Surrogate-model predictions for possibly hypothetical materials (not first-principles results)

## RaBe2As2 in I4/mmm, Be_Ra + Ra_Be antisite pair, charge: 0
ML-DFT (r2SCAN) results
formation energy of a close antisite pair: 5.29 eV

## Mg2InAu4 in I4/mmm
ML-DFT (r2SCAN) results
Drude plasma frequency: 6.27 eV

## TlPd2Se3 in P-3m1, Pd_Tl + Tl_Pd antisite pair, charge: 0
ML-DFT (r2SCAN) results
formation energy of a close antisite pair: 2.29 eV

## RhGaGe in P2_1/m
ML-DFT (r2SCAN) results
Drude plasma frequency: 4.93 eV

## Sr3Ca6CoNi2F24(11-1) surface in P2/m, from the bulk band edges
ML-r²SCAN+U results
VBM depth below vacuum: 6.48 eV

## Fe(110) on MoO3(100) (molybdite structure)
ML-r²SCAN+rVV10 with HSE06 band edges results
electron barrier height: 0.38 eV

## Ni4Si2S7(SH)2 in Cmc2_1
ML-DFT (r2SCAN) results
static dielectric constant κ: 9.7

## InP0.9375As0.0625/GaSb on a (001) In0.3125Ga0.6875As substrate
ML-HSE06 + spin-orbit coupling results
remark: this method failed a lab check
valence band step from GaSb to InAs0.0625P0.9375: -1.26 eV

## ZnBeSi2N4 in I-4, Ga_Si center
ML-r²SCAN with HSE06 band edges results
remark: further charges may be stable
E(0/−1) - E_VBM: 0.96 eV

## CaSi10Ga2O24 in Cm
ML-hybrid DFT (HSE06) results
estimated Eg: 6.35 eV

## Zr4PtC3(0001) surface in P6_3/mmc
ML-DFT (r2SCAN) results
γ_surf: 1.77 J/m2

## Zn0.625Cd0.375S0.625Se0.3125Te0.0625/AlP on AlP(001)
ML-HSE06 + spin-orbit coupling results
remark: this method failed a lab check
conduction band step from Zn0.625Cd0.375S0.625Se0.3125Te0.0625 to AlP: 0.04 eV

## Tl2HfSe3 in P2_1/m, Cu_Hf center
ML-r²SCAN+rVV10 with HSE06 band edges results
remark: further charges may be stable
E(0/−1) - E_VBM: 0.00 eV

## Ce3Hf2O9F2 in C2/c
ML-r²SCAN+rVV10 results
G-modulus: 77 GPa

## film of Al0.6Be0.4O0.95N0.24 on 4H-SiC
ML-r²SCAN with hybrid band edges results
remark: a learned potential made the glass; this method failed a lab check
conduction band step from 4H-SiC to Al0.6Be0.4O0.95N0.24: 1.07 eV

## CuZn(110) on OsO2(110) (rutile structure)
ML-r²SCAN+rVV10 results
remark: this method failed a lab check
W_sep: 2.02 J/m2